Output of a DFT surrogate for materials that may not exist (not calculations).

- amorphous SiO2/HfO2 with an oxide layer of 75% Lu and 25% Sm: ML-r²SCAN (remark: a learned potential made the glass; this method failed a lab check; the HfO2 is largely crystalline) threshold voltage shift -0.300 V
- HI6SnTl (P1, triclinic): ML-r²SCAN+rVV10 predicted bandgap 1.29 eV
- AuCuO4Pr (P-3m1, trigonal), neutral praseodymium monovacancy, under praseodymium-rich conditions: ML-r²SCAN formation energy E_f 11.96 eV
- ordered Zn0.75Cd0.25GaAgTe3 (R3m, rhombohedral): ML-HSE06 predicted bandgap 0.33 eV
- B2KNbO6 (Pmn21, orthorhombic): ML-HSE06 high-frequency dielectric constant 2.97
- Ti3Au on 3C-SiC(001): ML-r²SCAN with HSE06 band edges (remark: this method failed a lab check) Φ_Bn 0.23 eV
- Al4AuCoY2 (Amm2, orthorhombic): ML-r²SCAN modulus of rigidity 61 GPa
- amorphous Sb76Y24 oxide: an ML model of a learned potential specific mass 4.62 g cm⁻³
- P63/mmc Ti (0001) on top of I-42d CuInS2 (103): ML-r²SCAN+rVV10 with HSE06 band edges (remark: this method failed a lab check) Φ_Bn 0.25 eV
- SrCaCoSi2Ni6 (P4/nmm), (112) surface: ML-r²SCAN surface energy γ 1.41 J/m^2
- Fm-3m TaN (100) on top of I41/amd GdVO4 (100): ML-r²SCAN+rVV10 with HSE06 band edges (remark: this method failed a lab check; 4f levels left out) Φ_Bn 0.41 eV
- Pt (Fm-3m, cubic), dilute limit of Ir doping: ML-r²SCAN enthalpy of solution from the pure element 0.07 eV